Estimated by a model fitted to DFT

ML-HSE06 gives In substituting Ge and migrating via a Ge vacancy, q = -5 in GeO2 (rutile) a hopping barrier for long-range diffusion of 2.53 eV. ML-estimated r2SCAN gives Mo_N–V_N pair in TiN (rock-salt) a rate-limiting migration barrier of 3.92 eV. surrogate HSE06 predicts that diffusing Sb interstitials, q = +3 in ZrO2 [P21/c] (monoclinic) has a migration enthalpy of 2.32 eV. ML-r2SCAN predicts that mobile interstitial Cr carrying total charge +3 in InGaAs2 [P-4m2] (ordered zinc-blende) has an activation energy for migration of 1.03 eV. estimated r2SCAN gives the 0 state of W_Ga with a neighbouring V_Ga in β-Ga2O3 a long-range migration barrier of 2.94 eV. estimated HSE06 predicts that Cd_Ga + V_Ga complex in charge state -4 in GaAs [F-43m] (zinc-blende) has a diffusion barrier of 2.05 eV. estimated HSE06 gives Ge_i in the +2 charge state in BN (zinc-blende) a diffusion barrier of 2.75 eV. estimated r2SCAN predicts that Ge(Mg) diffusing via V(Mg) with charge 0 in MgO [Fm-3m] (rock-salt) has a migration barrier of 2.59 eV. ML-estimated r2SCAN predicts that S atom at an interstitial site [-2] in SiGe, ordered as zinc blende (the real alloy is random) has a diffusion barrier of 1.19 eV. ML-predicted HSE06 gives the Fe interstitial carrying total charge +3 in Hf0.5Zr0.5O2 in hafnia's polar orthorhombic form, with Hf and Zr in alternate (001) planes a migration barrier of 2.52 eV. surrogate r2SCAN predicts that Re hopping via vacancies in Rh [Fm-3m] (fcc, on Rh's site, paired with a vacancy of Rh) has a rate-limiting migration barrier of 2 eV. ML-predicted r2SCAN predicts that interstitially diffusing Ba, q = +2 in HfO2 [P21/c] (monoclinic) has a migration barrier of 2.43 eV. estimated HSE06 gives the -1 state of Cl interstitial in silicon a kinetic barrier to long-range diffusion of 1.2 eV. ML-HSE06 predicts that Ge(B) diffusing via V(B), q = +2 in zinc-blende BAs has an energy barrier for diffusion (excluding formation) of 4.32 eV. ML-estimated r2SCAN predicts that the +1 state of diffusing Co interstitials in 4H-SiC has a migration barrier of 2.23 eV. estimated r2SCAN predicts that vacancy-assisted Nb on Ca sites (with V_Ca) [-2] in fluorite CaF2 has a migration energy of 2.44 eV. ML-r2SCAN gives Mn(Si) diffusing via V(Si) in fluorite-type CoSi2 a kinetic barrier to long-range diffusion of 1.93 eV. estimated r2SCAN gives Ta-site As with an adjacent Ta vacancy in TaC [Fm-3m] (rock-salt) a diffusion barrier of 4.5 eV. estimated HSE06 gives interstitial Ar atoms, q = 0 in Cu2O [Pn-3m] (cuprite) a migration enthalpy of 0.31 eV. ML-predicted r2SCAN predicts that Nb(Ir) diffusing via V(Ir) in fcc Ir has a migration barrier of 2.46 eV. surrogate HSE06 gives Pt interstitial carrying total charge +1 in BeO (wurtzite) a hopping barrier for long-range diffusion of 1.28 eV. surrogate HSE06 gives the -1 state of interstitially diffusing As in ZnS (zinc-blende) a migration enthalpy of 0.85 eV. ML-estimated r2SCAN predicts that Nb(i) in charge state +5 in bixbyite Y2O3 has a rate-limiting migration barrier of 2.35 eV. surrogate r2SCAN predicts that the 0 state of Fe(i) in SnO2 [P42/mnm] (rutile) has a migration barrier of 0.39 eV.